Estimated by a model fitted to DFT

film of TaP(001) on BaNbO3(100) by ML-predicted r2SCAN+rVV10 => work of separation 3 J/m²
film of Ta(100) on PtSe2(0001) by ML-predicted r2SCAN+rVV10 => work of separation 2.8 J/m²
film of YB2(10-10) on Ge(110) by ML-predicted r2SCAN+rVV10 (remark: this method failed a lab check: work of separation) => work of separation 2.6 J/m²
film of PdSi(101) on Nb3B2(110) by ML-predicted r2SCAN+rVV10 => work of separation 4 J/m²
W(110) on GeO2(110) (rutile structure) by ML-predicted r2SCAN+rVV10 (remark: this method failed a lab check: a work of adhesion's change between two substrates) => work of separation 2.1 J/m²
film of Ta2N(11-2-1) on TiSb2(110) by ML-predicted r2SCAN+rVV10 => work of separation 2.7 J/m²
film of TiSi2(111) [Fddd] on YPtSb(110) by ML-predicted r2SCAN+rVV10 (remark: this method failed a lab check: work of separation) => work of separation 1.9 J/m²
film of Be(10-10) on CuAl(10-1) by ML-predicted r2SCAN+rVV10 => work of separation 2.6 J/m²
film of Zr(10-10) on hexagonal CdS(10-10) by ML-predicted r2SCAN+rVV10 (remark: this method failed a lab check: work of separation) => work of separation 2.5 J/m²
film of Pd(111) on Mo3Ga(100) by ML-predicted r2SCAN+rVV10 => work of separation 4.6 J/m²
film of Sc2C(01-11) on ZnSiO3(110) by ML-predicted r2SCAN+rVV10 (remark: this method failed a lab check: work of separation) => work of separation 2.3 J/m²
film of LaSb(100) on YbHg(100) by ML-predicted r2SCAN+rVV10 => work of separation 1.5 J/m²